Estimates from a network trained on simulations (not simulated directly).

With ML-DFT-PBEsol, we obtain for tetragonal Cs3Ti4Nb3Tl4P6O38 (P4/nmm, tetragonal) a bulk modulus K of 68 GPa. With ML-r2SCAN+rVV10, we obtain for rhombohedral MgSnS2 (R-3m, rhombohedral) a bulk modulus K of 70 GPa. With ML-r2SCAN+rVV10, we obtain for UO2Br (Cmcm) a bulk modulus K of 50.6 GPa. With ML-DFT (r2SCAN), we obtain for BeHf2P3 (P-3m1) a bulk modulus K of 123 GPa.